Output of a DFT surrogate for possibly hypothetical materials (not first-principles results)

When an YSi(111) [Cmcm]/FeS2(100) [Pa-3] stack is calculated with ML-r2SCAN+rVV10 with HSE06 band edges (remark: this method failed a lab check), the electron barrier height is 0.39 eV.
We ran ML-PBEsol on Ra5Te3Se2 (P2221) and found that its K0 is 29.7 GPa.
We ran ML-r2SCAN+rVV10 on the Ru(10-10)/single-layer WSSe (Se side down) contact and found that its work per unit area to rigidly separate the interface is 1.32 J/m^2.
When Ga2ReSi4Ru3Rh14 (Im-3m) is calculated with ML-r2SCAN, the ωp is 3.32 eV.
We ran ML-r2SCAN+rVV10 on HgC4N2H4Br2 (Imma) (remark: without LO-TO splitting) and found that its top zone-centre optical mode is 3270 1/cm.
When amorphous La23Pb21.2O55.8 is calculated with ML-r2SCAN with HSE06's shift (remark: a learned potential made the glass; this method failed a lab check), the estimated band gap energy by the Tauc method is 2.71 eV.
When the (110) surface of KS (I4/mcm) is calculated with ML-r2SCAN+rVV10, the E_vac − E_VBM is 3.03 eV.
We ran ML-r2SCAN and r2SCAN+rVV10 on Tl2TeBr6 (Fm-3m) and found that its optical dielectric constant is 5.33.